| Compound | Space group | Theory | Remark | Result |
|---|---|---|---|---|
| Ag (111)–single-layer InSe interface | - | ML-r2SCAN+rVV10 | - | unrelaxed separation energy per unit area 0.59 J/m2 |
| Pb (111)–single-layer BiOBr interface | - | ML-r2SCAN+rVV10 | - | unrelaxed separation energy per unit area 0.31 J/m2 |
| Li2Ti3O7 | P21/m | ML-r2SCANh | without LO-TO splitting | highest-frequency Γ mode without LO–TO splitting 908 cm⁻¹ |
| Pt (001) deposited on Mo₂B (101) (CuAl2 type) | - | ML-r2SCAN+rVV10 | this method failed a lab check | work of separation W_sep 5.25 J/m2 |